Sr2Ti7Zn35In30Pd [P3m1, No. 156]
functional: ML-r2SCAN meta-GGA
elastic constant (C13): 45 GPa

Ca2Ag3F7 [Cmc21, No. 36]
functional: ML-r2SCAN meta-GGA
gap slope with pressure: -16 meV/GPa